Estimates for ideal, clean interfaces

At the ML-predicted r2SCAN+rVV10 level, Ag2O(100) [Pn-3m]/PbS(100) [Fm-3m] shows an interface separation energy of 1.35 J/m2.

At the ML-predicted r2SCAN+rVV10 level, Fm-3m LaTe(100) on Pm-3m Ca3PN(100) (remark: this method failed a lab check: work of separation) shows an interface separation energy of 1.36 J/m2.

According to ML-predicted r2SCAN+rVV10, YZn(110) [Pm-3m]/BiVO4(010) [C2/c] (remark: this method failed a lab check: work of separation) has an interface separation energy of 2.26 J/m2.

At the ML-predicted r2SCAN+rVV10 level, YGe(010) [Cmcm]/Ti2GaN(10-10) [P63/mmc] shows an interface separation energy of 1.52 J/m2.

At the ML-predicted r2SCAN+rVV10 level, P63/mcm Zr5Si3(10-10) on Pnma CoB(210) shows an interface separation energy of 4.04 J/m2.

According to ML-predicted r2SCAN+rVV10, MnAl(001) [P4/mmm]/Cu6Sn5(001) [C2/c] has an interface separation energy of 2.69 J/m2.

At the ML-predicted r2SCAN+rVV10 level, ZrSe3(001) [P21/m]/GaSb(110) [F-43m] shows an interface separation energy of 0.24 J/m2.

According to ML-predicted r2SCAN+rVV10, Fd-3m SrPd2(111) on R-3c InBO3(10-11) (remark: this method failed a lab check: work of separation) has an interface separation energy of 1.85 J/m2.

At the ML-predicted r2SCAN+rVV10 level, I4/mcm W2B(001) on I-42d MgGeP2(100) (remark: this method failed a lab check: work of separation) shows an interface separation energy of 3.68 J/m2.

At the ML-predicted r2SCAN+rVV10 level, SiC(110) [F-43m]/Ag3PSe4(010) [Pmn21] shows an interface separation energy of 1.25 J/m2.

At the ML-predicted r2SCAN+rVV10 level, Sc(0001) deposited on C(111) (diamond type) (remark: this method failed its lab check) shows a work of interfacial separation per unit area of 2.95 J/m2.

According to ML-predicted r2SCAN+rVV10, Fd-3m La2Sn2O7(100) on I-42m Cu2HgGeS4(001) has an interface separation energy of 1.53 J/m2.

According to ML-predicted r2SCAN+rVV10, P4/mbm Hf3Ge2(111) on Cmcm YGe3(010) has an interface separation energy of 3.19 J/m2.

According to ML-predicted r2SCAN+rVV10, Na3OCl(100) [Pm-3m]/Er2O2Se(0001) [P-3m1] has an interface separation energy of 1.02 J/m2.

At the ML-predicted r2SCAN+rVV10 level, Ti3AlC2(0001) [P63/mmc]/PbI2(0001) [P63mc] (remark: this method failed a lab check: work of separation) shows an interface separation energy of 1.42 J/m2.

According to ML-predicted r2SCAN+rVV10, Bi2O2Se(101) [I4/mmm]/FeBO3(10-14) [R-3c] has an interface separation energy of 0.61 J/m2.

At the ML-predicted r2SCAN+rVV10 level, P-6m2 TaN(10-11) on Pnma Mg2SiO4(100) (remark: this method failed a lab check: work of separation) shows an interface separation energy of 1.58 J/m2.

According to ML-predicted r2SCAN+rVV10, Pm-3n V3Si(100) on P-3m1 ZrTe2(0001) has an interface separation energy of 1.66 J/m2.

According to ML-predicted r2SCAN+rVV10, IrO2(100) [P42/mnm]/V2GaC(0001) [P63/mmc] has an interface separation energy of 5.79 J/m2.

At the ML-predicted r2SCAN+rVV10 level, Nb3Si2(110) [P4/mbm]/Nb3S4(10-10) [P63/m] shows an interface separation energy of 2.89 J/m2.

At the ML-predicted r2SCAN+rVV10 level, Bi2Te2Se(0001) [R-3m]/ZnS(111)A [F-43m] shows an interface separation energy of 0.26 J/m2.

At the ML-predicted r2SCAN+rVV10 level, Ag(001) deposited on α-MoB-type WB(110) (remark: this method has passed no lab check, and failed one on pairs that react) shows a work of interfacial separation per unit area of 2.18 J/m2.

According to ML-predicted r2SCAN+rVV10, YSb(100) [Fm-3m]/MgSiAs2(101) [I-42d] (remark: this method failed a lab check: work of separation) has an interface separation energy of 0.79 J/m2.

According to ML-predicted r2SCAN+rVV10, Pd(110) [Fm-3m]/CsAgO(110) [I4/m] (remark: this method failed a lab check: work of separation) has an interface separation energy of 1.08 J/m2.